Neural-network predictions for real and hypothetical materials

With ML-r²SCAN, we obtain for hexagonal Ga<sub>2</sub>V<sub>2</sub>C [P6<sub>3</sub>/mmc] a d(log moment)/d(log volume) of 7.38.
Calculations on monoclinic MnTeBO<sub>5</sub> [C2/c] with ML-r²SCAN+U yield a d(log moment)/d(log volume) of 0.10.
Calculations on monoclinic PbIrCaSrO<sub>6</sub> [C2/c] with ML-r²SCAN yield a d(log moment)/d(log volume) of 0.35.
Calculations on trigonal Ni<sub>2</sub>SrF<sub>6</sub> [P-31m] with ML-r²SCAN+U yield a d(log moment)/d(log volume) of 0.01.
Calculations on rhombohedral Cu<sub>3</sub>Zn<sub>8</sub>Al<sub>2</sub>As<sub>3</sub>O<sub>23</sub> [R-3] with ML-r²SCAN yield a d(log moment)/d(log volume) of 0.16.
With ML-r²SCAN, we obtain for tetragonal AuPd<sub>3</sub>Co<sub>2</sub> [P4/mmm] a d(log moment)/d(log volume) of 0.23.
With ML-r²SCAN+U, we obtain for tetragonal ZrAu<sub>2</sub>NiO<sub>4</sub> [P4/mmm] a d(log moment)/d(log volume) of 0.20.
With ML-r²SCAN, we obtain for monoclinic SnCo<sub>2</sub>La<sub>4</sub> [Cc] a d(log moment)/d(log volume) of 2.37.